ML estimates (not first-principles results):

β-Ga2O3/β-In0.5Ga1.5O3 heterojunction, pseudomorphic on β-Al0.25In0.25Ga1.5O3(001) | an ML model of a dielectric-dependent hybrid with spin–orbit coupling (remark: this method failed a lab check) | VBO (β-Ga2O3 relative to β-In0.5Ga1.5O3) -0.07 eV
InNaSb4 (space group Pnma, #62) | ML-evGW0 | estimated energy gap 0.80 eV
barium metaphosphate (BaP2O6) (space group P-31m, #162) | ML-r2SCAN | ε_∞ 3.01
Be2CON2 (space group Fmm2, #42) | ML-HSE06 | ε_∞ 3.55
Sr2BeZnNi2O6 (space group P-4m2), temperature: 300 | ML-r2SCAN | isotopically pure average lattice thermal conductivity at 300 K (r2SCAN, BTE) 5.6 W/mK
amorphous silicon boron oxynitride (Si0.74B0.26O1.291N0.386) | ML-r²SCAN+rVV10 (remark: a learned potential made the glass) | elastic modulus 81 GPa
Mo3Ni/amorphous SiO2 gate stack | ML-r2SCAN (remark: a learned potential made the glass; this method failed a lab check) | effective metal work function 4.15 eV
Y2O3 (110) covered by Ir (111) | ML-r²SCAN+rVV10 with HSE06 band edges | n-type SBH 2.86 eV